Surrogate-model predictions for real and hypothetical materials.

Nd2HfPd5 [Pnma]
functional: ML-HSE06
remark: 4f levels left out
predicted energy band gap: 0.00 eV